Estimates for ideal, clean interfaces

Formula; Method; Remark; Work of interfacial separation [J m⁻²]
Ca2Ta2O7(110) covered by fcc Co(110); ML-estimated r2SCAN+rVV10; this method failed a lab check: work of separation; 0.94
K3Bi(0001) covered by monoclinic MoO2(10-1); ML-estimated r2SCAN+rVV10; this method failed a lab check: work of separation; 1.01
LaTe(100) covered by PaAs2(001); ML-estimated r2SCAN+rVV10; -; 1.09
Sc2C(0001) covered by CrB4(101); ML-estimated r2SCAN+rVV10; -; 3.97